Rough figures, taken from calculations and perturbed at random

formula & symmetry & system & method & migration barrier (within the (0 0 1) plane) [eV] \\
\hline
BN & #194 & $\mathrm{Ge_{i}}$ migration, hexagonal, +2 charge state & approximate r²SCAN & 0.66 \\